Mn6GeAsO14 in P3_121 by ML-r²SCAN+U => speed of sound (longitudinal) 7.1 km/s
AgCuCa in P-6m2 by ML-r²SCAN => 400–700 nm absorption cross section per volume of a sphere in water in the small-particle limit 30 μm²/μm³
Ga3Au4CuMg2 in P-4m2 by ML-r²SCAN => lowest plasmon frequency 11 eV
CuRhTe6 in R-3 by ML-r²SCAN => root-mean-square Fermi velocity 5.4 ×10⁵ m/s